ML-DFT-r2SCAN predicts that tetragonal Ag3 Au1 Fr3 H12 Na1 in I4/mmm, No. 139 has a m_e*[001] of 0.9 m_0. ML-r²SCAN+rVV10 gives C6H6Pt2N4Sn in C2/c a m_e*[001] of 0.7 m_0. ML-r²SCAN+U gives Mg6CoFeO8 in Cmmm a m_e*[001] of 12 m_0. ML-r²SCAN+rVV10 predicts that monoclinic Cd1 Na3 Sb1 Se4 in P21/c, No. 14 has a m_e*[001] of 0.8 m_0. ML-DFT-r2SCAN gives tetragonal Fe1 Ni1 Sn2 Ta2 in I-42d, No. 122 a m_e*[001] of 0.9 m_0. ML-r²SCAN+rVV10 predicts that monoclinic Ga1 In3 P4 S16 in P21, No. 4 has a m_e*[001] of 1.3 m_0. ML-r²SCAN+rVV10 gives RbPbSbBr6 in P-31c a m_e*[001] of 1.8 m_0. ML-r²SCAN+rVV10 predicts that orthorhombic C2H6O6Sr in P212121, No. 19 has a m_e*[001] of 7 m_0. ML-r²SCAN+U predicts that monoclinic Ni1 O3 Zn2 in Cc, No. 9 has a m_e*[001] of 0.24 m_0. ML-r²SCAN+rVV10 predicts that BaLaAgTe2S in Cmcm has a m_e*[001] of 0.9 m_0. ML-r²SCAN+U gives MnGaTaO6 in P42nm a m_e*[001] of 1.2 m_0. ML-DFT-r2SCAN predicts that K2BeSb2O7 in R3m has a m_e*[001] of 0.4 m_0. ML-DFT-r2SCAN gives trigonal Fe1 O6 Ta1 V1 in P-31c, No. 163 a m_e*[001] of 3 m_0. ML-DFT-r2SCAN gives monoclinic Co2 H6 Lu1 Y1 in Cm, No. 8 a m_e*[001] of 0.8 m_0. ML-r²SCAN+rVV10 predicts that ZnSnS2 in P3m1 has a m_e*[001] of 0.6 m_0. ML-r²SCAN+rVV10 predicts that orthorhombic Al10 K2 Na1 Sb11 Si12 in Ibam, No. 72 has a m_e*[001] of 1.0 m_0.